A fitted model's guesses for known or invented materials (not calculations):

Na2Np2V2C2O15 (Pm) was studied in ML-r²SCAN, where its K0 equals 45.3 GPa.

the In₀.₃₇₅Al₀.₂₅Ga₀.₃₇₅As/Cd₀.₁₈₇₅Mg₀.₈₁₂₅S₀.₁₂₅Se₀.₈₇₅ interface, pseudomorphic on InP(001) was studied in ML-HSE06 with spin–orbit coupling (remark: this method failed a lab check), where its valence-band offset (In₀.₃₇₅Al₀.₂₅Ga₀.₃₇₅As minus Cd₀.₁₈₇₅Mg₀.₈₁₂₅S₀.₁₂₅Se₀.₈₇₅) equals 1.56 eV.

Within ML-r²SCAN, orthorhombic Ba1 O7 Te2 Zn1 (Ama2) is found to have an average electron effective mass of 1.13 m_e.

amorphous Ge57Cu43 oxide was studied in ML-r²SCAN (remark: a learned potential made the glass), where its dielectric constant κ (static) equals 8.7.

S2Ge2AsP3 (C2) was studied in ML-r²SCANh (remark: without LO-TO splitting), where its top zone-centre optical mode equals 453 cm^-1.

triclinic Li9 Mg2 Nb3 Ni1 O15 (P-1) was studied in ML-r²SCAN, where its electronic dielectric permittivity εel (r2SCAN meta-GGA) equals 3.99.

CoSiTe4 (C2/c) was studied in ML-r²SCAN+rVV10, where its K0 equals 28.2 GPa.

the Hf₃Ga/a-HfO₂ interface was studied in ML-r²SCAN (remark: a learned potential made the glass), where its ideal work of separation with unrelaxed surfaces equals 3.44 J m-2.

The (10-2) surface of KI2 (P21/c) was studied in ML-r²SCAN+rVV10, where its surface energy equals 0.19 J m-2.

Within ML-r²SCAN, AlVO4 (P2/c) is found to have a K0 of 214 GPa.

Within ML-r²SCAN+rVV10, cubic CoSi(110) on a hexagonal InGaO₃(11-20) substrate (remark: this method failed a lab check) is found to have a work of separation of 1.87 J m-2.

Within ML-r²SCAN on a learned potential's paths, N vacancy migration in orthorhombic N4 Ti4 V1 W1 (Cmcm) (path: the easiest) is found to have a diffusion energy barrier of 3.46 eV.